Estimates for ideal, clean interfaces

{"formula": "cubic Si(111) grown on orthorhombic Ca3VN3(010)", "xc": "ML-predicted r²SCAN+rVV10", "ideal work of separation [J m-2]": 1.8}
{"formula": "monoclinic Ga2O3(100) grown on tetragonal Ba2CaWO6(001)", "xc": "ML-predicted r²SCAN+rVV10", "ideal work of separation [J m-2]": 1.4}
{"formula": "hexagonal Be(10-10) grown on hexagonal Pt2Si3(10-10)", "xc": "ML-predicted r²SCAN+rVV10", "ideal work of separation [J m-2]": 2.4}
{"formula": "rhombohedral AgScO2(0001) grown on rhombohedral NaRhO2(0001)", "xc": "ML-predicted r²SCAN+rVV10", "ideal work of separation [J m-2]": 2.4}